Ca₂Ce₃ThN₆ (calcium cerium thorium nitride) [P2/c, #13]; ML-r2SCAN; interband ε2 (1.25 eV): 2.39
YThFe₂B₂ (yttrium thorium iron boride) [Imm2, #44]; ML-r2SCAN; interband ε2 (3 eV): 13.1
Cu6Pt5 [P1]; ML-r2SCAN; elastic constant (C44): 68.5 GPa
PbTiO₃(100) [P4mm] with a ZnTe(110) [F-43m] overlayer; ML-r2SCAN+rVV10; shortest distance across: 2.00 Å
Ba8Ca18CdO27 [R-3m]; ML-r2SCAN; net magnetic moment: 0.000 μB/atom
CrAgGaSn intermetallic [Pmmm, #47]; ML-r2SCAN; elastic constant (C12): 59 GPa
Y6Ni2Ge [P-1]; ML-r2SCAN+rVV10; longitudinal sound speed: 4.05 km/s
YScGe2 [Pmc21]; ML-r2SCAN; Poisson ratio: 0.220
Cs2CO3 [P21/c]; ML-r2SCAN; mean phonon frequency: 394 cm-1
HfTaCo intermetallic [Fmmm, #69]; ML-r2SCAN; interband ε2 (0.5 eV): 99
BaSrCa5Bi2SiO6 [Fmm2]; ML-r2SCANh; net magnetic moment: 0.000 μB/atom
BeMnSe₂ (beryllium manganese selenide) [P3m1, #156]; ML-r2SCAN and PBEsol+U; largest longitudinal d: 2.6 pC/N